Within ML-HSE, (La₂O₃)₀.₃₅₁(SiO₂)₀.₄₇₃(Al₂O₃)₀.₁₇₆ glass (remark: a learned potential made the glass) is found to have an estimated E_g (with band tails) of 5.55 eV.

Y₂AlC [P6₃/mmc] was studied in ML-r²SCAN, where its estimated energy gap equals 0.00 eV.